Estimates for ideal, clean interfaces

formula & theory & remark & result \\
\hline
W(110) [Im-3m] grown on orthorhombic V2C(010) & estimated r²SCAN+rVV10 & - & work of separation per unit area 5.23 J m-2 \\
tetragonal CuAl2(211) grown on cubic Pd(100) & estimated r²SCAN+rVV10 & - & work of separation per unit area 4.83 J m-2 \\
tetragonal Ta2Si(101) grown on tetragonal NbGa3(001) & estimated r²SCAN+rVV10 & - & work of separation per unit area 3.51 J m-2 \\
tetragonal ZrSiS(001) grown on cubic HfIr3(100) & estimated r²SCAN+rVV10 & - & work of separation per unit area 2.49 J m-2 \\
cubic CuAu3(111) grown on cubic V3Si(111) & estimated r²SCAN+rVV10 & - & work of separation per unit area 3.52 J m-2 \\
rhombohedral SrZrN2(10-14) grown on rhombohedral AlF3(11-20) & estimated r²SCAN+rVV10 & - & work of separation per unit area 0.69 J m-2 \\
P6/mmm SrPd5(0001) on Pm-3m HoRh(111) & estimated r²SCAN+rVV10 & - & work of separation per unit area 3.67 J m-2 \\
cubic BaSe(100) grown on tetragonal SrHBr(001) & estimated r²SCAN+rVV10 & - & work of separation per unit area 0.22 J m-2 \\
Pm-3m NiAl(110) on I4/mmm Sr2ZnN2(001) & estimated r²SCAN+rVV10 & this method failed a lab check: work of separation & work of separation per unit area 0.99 J m-2 \\
tetragonal LaOF(100) grown on cubic RuSe2(100) & estimated r²SCAN+rVV10 & - & work of separation per unit area 0.64 J m-2 \\
I-42d AgInSe2(110) on R3m GeTe(11-20) & estimated r²SCAN+rVV10 & - & work of separation per unit area 0.65 J m-2 \\
monoclinic CuAl(10-1) grown on cubic Ca(100) & estimated r²SCAN+rVV10 & - & work of separation per unit area 2.22 J m-2 \\
F-43m YNiBi(110) on C2/m BaBiO3(010) & estimated r²SCAN+rVV10 & - & work of separation per unit area 2.89 J m-2 \\
RuAl(110) bonded to C40-structured VSi2(11−21) & estimated r²SCAN+rVV10 & this method has passed no lab check, and failed one on pairs that react & interface separation energy 4 J m-2 \\
cubic LaMg3(100) grown on tetragonal CaWO4(001) & estimated r²SCAN+rVV10 & this method failed a lab check: work of separation & work of separation per unit area 1.05 J m-2 \\
cubic ScAuSn(100) grown on monoclinic Ga2Se3(010) & estimated r²SCAN+rVV10 & - & work of separation per unit area 1.11 J m-2 \\
orthorhombic FeAl6(111) grown on orthorhombic Ag2BaSnS4(001) & estimated r²SCAN+rVV10 & this method failed a lab check: work of separation & work of separation per unit area 1.14 J m-2 \\
P6/mmm YCu5(10-10) on Pmn21 Ag3AsS4(010) & estimated r²SCAN+rVV10 & this method failed a lab check: work of separation & work of separation per unit area 2.51 J m-2 \\
cubic FeNi3(110) grown on cubic PbTiO3(110) & estimated r²SCAN+rVV10 & this method failed a lab check: work of separation & work of separation per unit area 1.88 J m-2 \\
Li(110) bonded to antifluorite-structured Na2O(110) & estimated r²SCAN+rVV10 & this method failed a lab check: a work of adhesion's change between two substrates & interface separation energy 1.04 J m-2 \\
I4/mmm In(001) on Fm-3m MgSe(100) & estimated r²SCAN+rVV10 & this method failed a lab check: work of separation & work of separation per unit area 0.44 J m-2 \\
orthorhombic ScGe2(021) grown on cubic RuAl(110) & estimated r²SCAN+rVV10 & - & work of separation per unit area 3.28 J m-2 \\
tetragonal Sr2TiO4(001) grown on cubic PbTiO3(110) & estimated r²SCAN+rVV10 & - & work of separation per unit area 1.02 J m-2 \\
tetragonal IrO2(110) grown on rhombohedral LiPb(11-20) & estimated r²SCAN+rVV10 & - & work of separation per unit area 2.26 J m-2 \\
Im-3m Li(111) on P63/mmc Re(0001) & estimated r²SCAN+rVV10 & - & work of separation per unit area 2.52 J m-2 \\
trigonal Ag2F(01-11) grown on rhombohedral CdCl2(0001) & estimated r²SCAN+rVV10 & this method failed a lab check: work of separation & work of separation per unit area 0.41 J m-2 \\
cubic Ni(111) grown on orthorhombic TaB(010) & estimated r²SCAN+rVV10 & - & work of separation per unit area 5.16 J m-2 \\
monoclinic Sr2Ru3O10(10-1) grown on tetragonal AgGaS2(101) & estimated r²SCAN+rVV10 & this method failed a lab check: work of separation & work of separation per unit area 1.23 J m-2 \\
hexagonal WB2(0001) grown on cubic NdZn(110) & estimated r²SCAN+rVV10 & - & work of separation per unit area 3.39 J m-2 \\
Al(111) bonded to rock salt-structured TiC(001) & estimated r²SCAN+rVV10 & this method has passed no lab check, and failed one on pairs that react & interface separation energy 2.04 J m-2 \\
monoclinic Nb2Se(100) grown on tetragonal Ti2N(110) & estimated r²SCAN+rVV10 & - & work of separation per unit area 2.7 J m-2 \\
cubic LaSn3(100) grown on orthorhombic Cr3C2(001) & estimated r²SCAN+rVV10 & - & work of separation per unit area 2.76 J m-2 \\